## Ni2InSb3 [P-6m2]
ML-r²SCAN+rVV10 results
ωp: 5.14 eV

## Ta5W17GaTe [I4mm]
ML-r²SCAN, from the Fermi surface results
average plasma frequency: 3.74 eV

## PuB2 [P6/mmm, #191]
ML-r2SCAN results
ωp: 3.26 eV

## Fe2Ni12Sn6Sb3Pt9 [Cmcm, #63]
ML-r2SCAN results
ωp: 2.86 eV

## VFe4Ga3 [P2_1/m, #11]
ML-r2SCAN results
ωp: 2.65 eV

## PdPt2Co [F-43m, #216]
ML-r2SCAN results
ωp: 6.55 eV

## Sc3RuGe3 [C2/m]
ML-r2SCAN results
ωp: 2.18 eV

## La3PtGa3 [Imm2, #44]
ML-r2SCAN results
ωp: 2.44 eV

## Hf3La [Pmmn, #59]
ML-r2SCAN results
ωp: 3.37 eV

## ScMgAl2 [Cmcm, #63]
ML-r2SCAN results
ωp: 4.12 eV

## Co3Te4 [C2/m, #12]
ML-r2SCAN results
ωp: 2.10 eV

## Y3Mg3RhPt2 [P-62m]
ML-r2SCAN results
ωp: 3.31 eV

## Er3Cu4Si4 [Immm, #71]
ML-r2SCAN results
ωp: 3.28 eV

## Sr2Ir5Ge4 [Fmmm]
ML-r2SCAN results
ωp: 3.76 eV

## Ni2SnAs [P-6m2, #187]
ML-r2SCAN results
ωp: 6.27 eV

## ZrCuPt2 [P4/nmm, #129]
ML-r2SCAN results
ωp: 4.98 eV

## La2ZrTl2 [P4/mmm]
ML-r2SCAN results
ωp: 3.03 eV

## Zn3CuSi3Pt [Pm, #6]
ML-r2SCAN results
ωp: 4.90 eV

## Mg2Pt4GeAs3 [P-4m2, #115]
ML-r2SCAN results
ωp: 4.11 eV

## Ba2LaTi9Sn5Pd3 [P-4, #81]
ML-r2SCAN results
ωp: 1.46 eV

## Ti15Al9Cu26Pt [P-3m1, #164]
ML-r2SCAN results
ωp: 2.03 eV

## Ca2RuCu3 [P6_3/mmc, #194]
ML-r2SCAN results
ωp: 3.44 eV

## SbAg8Y2 [R-3c, #167]
ML-r2SCAN results
ωp: 3.58 eV

## LaPt2Al8 [C2/m]
ML-r2SCAN results
ωp: 4.04 eV